ML estimates for possibly hypothetical materials (not simulated directly)

C9H6Sb2 (P-1) / ML-r2SCAN+rVV10 / bulk modulus B0 14.2 GPa
Al3PtNb2Pd3 (P-62m) / ML-r²SCAN / bulk modulus B0 185 GPa
Tl3Pu14Y7Yb8 (Pbcm) / ML-r²SCAN / bulk modulus B0 38.1 GPa
calcium hydride (Pbcn) / ML-r²SCAN / bulk modulus B0 44.8 GPa
Al2Sc4N (I4/mmm) / ML-r2SCAN+rVV10 / bulk modulus B0 89 GPa
barium hexafluorohafnate (P21/c) / ML-r²SCAN / bulk modulus B0 46.2 GPa
Ru3MgSi2 (I4/mcm) / ML-GGA-PBEsol / bulk modulus B0 211 GPa
TiY2S5 (Pnma) / ML-r²SCAN / bulk modulus B0 88 GPa